Surrogate-model predictions

{"formula": "Cu2O", "sg": "Pn-3m", "case": "interstitial Ga diffusion, cuprite, q=+1", "xc": "surrogate r2SCAN meta-GGA", "migration barrier [eV]": 0.58}
{"formula": "wurtzite AlN", "sg": "P63mc", "case": "In on Al's site next to Te on N's site", "xc": "ML-predicted HSE06 hybrid DFT", "pair binding energy (energy cost of separating the pair) for In_Al^{0} + Te_N^{2+} -> (In_Al–Te_N)^{2+} [eV]": 0.13}
{"formula": "α-Al2O3", "case": "Te_O–Se_O pair", "xc": "estimated HSE06 hybrid DFT", "pair binding energy (energy cost of separating the pair) for Se_O^{0} + Te_O^{+} -> (Se_O–Te_O)^{+} [eV]": 0.85}
{"formula": "beta-Si3N4", "sg": "P63/m", "case": "Fe on Si's site next to P on Si's site", "xc": "ML-estimated HSE06 hybrid DFT", "pair binding energy (energy cost of separating the pair) for Fe_Si^{2-} + P_Si^{-} -> (Fe_Si–P_Si)^{3-} [eV]": -0.21}
{"formula": "zinc-blende GaAs", "sg": "F-43m", "case": "P_Ga–Ga_As pair", "xc": "ML-HSE06 hybrid DFT", "pair binding energy (energy cost of separating the pair) for Ga_As^{-} + P_Ga^{2+} -> (Ga_As–P_Ga)^{+} [eV]": 1.56}
{"formula": "rutile GeO2", "sg": "P4_2/mnm", "case": "K_Ge–Ga_Ge pair", "xc": "surrogate HSE06 hybrid DFT", "pair binding energy (energy cost of separating the pair) for Ga_Ge^{-} + K_Ge^{-} -> (Ga_Ge–K_Ge)^{2-} [eV]": 0.12}
{"formula": "InP", "sg": "F-43m", "case": "interstitial Ti diffusion, zinc-blende, q=0", "xc": "surrogate r2SCAN meta-GGA", "migration barrier [eV]": 1.2}
{"formula": "CuAu-I ordered InGaAs2", "sg": "P-4m2", "case": "Hf on In's site next to Zn on Ga's site, an ordered alloy", "xc": "ML-estimated HSE06 hybrid DFT", "pair binding energy (energy cost of separating the pair) for Hf_In^{+} + Zn_Ga^{-} -> (Hf_In–Zn_Ga)^{0} [eV]": 0.28}
{"formula": "2H-WS2", "sg": "P6_3/mmc", "case": "Cu_i–Va_S pair", "xc": "estimated HSE06 hybrid DFT", "remark": "shallow levels aren't counted", "trap level Et − Ev (+/0) [eV]": 0.37}
{"formula": "beta-Ga2O3", "sg": "C2/m", "case": "Na_Ga–Ca_Ga pair", "xc": "surrogate HSE06 hybrid DFT", "remark": "shallow levels aren't counted", "trap depth Ec − Et (0/-) [eV]": 2.98}
{"formula": "ferroelectric orthorhombic HfO2", "case": "Zr_Hf–Sn_Hf pair", "xc": "ML-estimated HSE06 hybrid DFT", "remark": "shallow levels aren't counted", "trap depth Ec − Et (0/2-) [eV]": 1.44}
{"formula": "bixbyite In2O3", "sg": "Ia-3", "case": "F_O–Cu_In pair", "xc": "ML-estimated HSE06 hybrid DFT", "pair binding energy (energy cost of separating the pair) for n-type limit, EF = Ec [eV]": 1.22}
{"formula": "wurtzite ZnO", "sg": "P6_3mc", "case": "H_i–Zr_Zn pair", "xc": "surrogate HSE06 hybrid DFT", "pair binding energy (energy cost of separating the pair) for Zr_Zn^{2+} + H_i^{+} -> (Zr_Zn–H_i)^{3+} [eV]": -0.9}
{"formula": "monoclinic ZrO2", "case": "Cr_i–W_Zr pair", "xc": "estimated HSE06 hybrid DFT", "pair binding energy (energy cost of separating the pair) for Fermi level at the host's own trapped hole's level [eV]": -0.93}
{"formula": "alpha-Ge", "case": "Te_Ge–S_Ge pair", "xc": "estimated HSE06 hybrid DFT", "pair binding energy (energy cost of separating the pair) for S_Ge^{0} + Te_Ge^{2+} + 2 e⁻ -> (S_Ge–Te_Ge)^{0} [eV]": 1.67}
{"formula": "hexagonal La2O3", "sg": "P-3m1", "case": "Re_La–Ga_La pair", "xc": "estimated HSE06 hybrid DFT", "remark": "shallow levels aren't counted", "trap level Et − Ev (0/2-) [eV]": 4.26}
{"formula": "hexagonal BN", "case": "W_B–Mo_B pair", "xc": "surrogate HSE06 hybrid DFT", "pair binding energy (energy cost of separating the pair) for Mo_B^{-} + W_B^{0} -> (Mo_B–W_B)^{-} [eV]": 1.86}
{"formula": "4H-SiC", "case": "Ti_Si–C_Si pair", "xc": "ML-HSE06 hybrid DFT", "pair binding energy (energy cost of separating the pair) for neutral pair from neutral constituents [eV]": 0.07}
{"formula": "alpha-quartz SiO2", "sg": "P3_221", "case": "H_i–Zn_Si pair", "xc": "ML-estimated HSE06 hybrid DFT", "remark": "shallow levels aren't counted", "trap level Et − Ev (+/0) [eV]": 0.74}
{"formula": "cassiterite (SnO2)", "case": "Li_i–C_O pair", "xc": "ML-HSE06 hybrid DFT", "pair binding energy (energy cost of separating the pair) for neutral pair from neutral constituents [eV]": 1.28}
{"formula": "SnO", "sg": "P4/nmm", "case": "interstitial W diffusion, tetragonal, q=+6", "xc": "ML-predicted r2SCAN meta-GGA", "migration barrier [eV]": 1.56}
{"formula": "wurtzite GaN", "sg": "P63mc", "case": "Mn on Ga's site next to Y on Ga's site", "xc": "estimated HSE06 hybrid DFT", "pair binding energy (energy cost of separating the pair) for neutral pair from neutral constituents [eV]": 0.24}
{"formula": "alpha-BeO", "case": "Nb_Be–B_Be pair", "xc": "ML-estimated HSE06 hybrid DFT", "pair binding energy (energy cost of separating the pair) for B_Be^{-} + Nb_Be^{0} -> (B_Be–Nb_Be)^{-} [eV]": 1.91}
{"formula": "rutile TiO2", "sg": "P42/mnm", "case": "Sc on Ti's site next to interstitial C", "xc": "ML-estimated HSE06 hybrid DFT", "remark": "shallow levels aren't counted", "trap level Et − Ev (+/0) [eV]": 2.35}
{"formula": "ZrSiO4", "sg": "I41/amd", "case": "Hf on Si's site next to Ta on Si's site", "xc": "estimated HSE06 hybrid DFT", "pair binding energy (energy cost of separating the pair) for Hf_Si^{0} + Ta_Si^{-} -> (Hf_Si–Ta_Si)^{-} [eV]": 0.41}
{"formula": "sinoite (Si2N2O)", "case": "Sb_Si–F_N pair", "xc": "surrogate HSE06 hybrid DFT", "remark": "shallow levels aren't counted", "trap level Et − Ev (3+/+) [eV]": 1.19}
{"formula": "CaF2", "sg": "Fm-3m", "case": "interstitial Zr diffusion, fluorite-type, q=+4", "xc": "ML-r2SCAN meta-GGA", "migration barrier [eV]": 2.96}
{"formula": "cubic Sc2O3", "case": "Ni_Sc–N_O pair", "xc": "surrogate HSE06 hybrid DFT", "remark": "shallow levels aren't counted", "trap level Et − Ev (2-/3-) [eV]": 5.3}
{"formula": "Si-I", "case": "interstitial vanadium next to interstitial Cr", "xc": "estimated HSE06 hybrid DFT", "remark": "shallow levels aren't counted", "trap level Et − Ev (2+/+) [eV]": 0.28}
{"formula": "MoS2", "sg": "P63/mmc", "case": "Cu migration by the interstitial mechanism, bulk 2H, charge +2", "xc": "ML-estimated r2SCAN meta-GGA", "migration barrier [eV]": 0.67}
{"formula": "HfZrO4", "sg": "Pc", "case": "H_i–I_O pair, an ordered alloy", "xc": "ML-estimated HSE06 hybrid DFT", "pair binding energy (energy cost of separating the pair) for I_O^{-} + H_i^{-} -> (I_O–H_i)^{2-} [eV]": 0.61}
{"formula": "rock-salt MgO", "case": "Va_Mg–Y_Mg pair", "xc": "estimated HSE06 hybrid DFT", "pair binding energy (energy cost of separating the pair) for Y_Mg^{+} + Va_Mg^{2-} -> (Y_Mg–Va_Mg)^{-} [eV]": 1.12}